Rough figures, taken from calculations and perturbed at random

monoclinic HfO2, one Nb atom in place of a host Hf atom paired with a single O vacancy at nearest-neighbour distance by approximate HSE06 → transition level above valence band (+2/+1) 3.36 eV
monoclinic ZrO2 [P21/c], nearest-neighbor pair of substitutional Ti on the Zr sublattice and La in place of one Zr atom by approximate HSE06 (remark: the host may rearrange around La_Zr–Ti_Zr(+1)) → position of the +1/0 level above the VBM 0.26 eV
4H-SiC [P63mc], vacancy on the Si site by approximate HSE06 (remark: v_Si can rearrange into a lower defect) → transition level above valence band (0/-1) 1.08 eV
α-Al2O3, single La atom replacing Al immediately neighbouring the F-on-O substitution by approximate HSE06 → E(+1/-1) − E_VBM 6.83 eV
hexagonal La2O3 [P-3m1], F_O-Hf_La pair by approximate HSE06 → +2/+1 ionization level above the VBM 4.58 eV